## NiAl(110) deposited on corundum-type Ga2O3(11−20)
ML-r2SCAN+rVV10 with HSE06 band edges results
n-type SBH: 0.46 eV

## Fe(110) deposited on LaAlO3(11−20)
ML-r2SCAN+rVV10 with HSE06 band edges results
n-type SBH: 1.36 eV

## Cu(001) deposited on CdF2(110)
ML-r2SCAN+rVV10 with HSE06 band edges results
n-type SBH: 0.69 eV

## Cu(111) deposited on Si2N2O(110)
ML-r2SCAN+rVV10 with HSE06 band edges results
n-type SBH: 4.25 eV

## Ti(0001) deposited on LiGaO2(100)
ML-r2SCAN+rVV10 with HSE06 band edges results
n-type SBH: 0.74 eV

## Ru(0001) deposited on Li2O(111)
ML-r2SCAN+rVV10 with HSE06 band edges results
n-type SBH: 5.19 eV

## Nb(110) deposited on AlPO4(10−12)
ML-r2SCAN+rVV10 with HSE06 band edges results
n-type SBH: 2.69 eV

## Cu3Au(111) deposited on LiTaO3(10−10)
ML-r2SCAN+rVV10 with HSE06 band edges results
n-type SBH: 1.56 eV